Machine-learning estimates, not calculations

{"compound": "tetragonal tetrapalladium sulfide (001)/cubic niobium carbide (100)", "method": "ML-r2SCAN+rVV10", "work of separation [J/m²]": 2.8}
{"compound": "orthorhombic Zr₃AlN(021)/orthorhombic chromium monoboride (010)", "method": "ML-r2SCAN+rVV10", "work of separation [J/m²]": 5.1}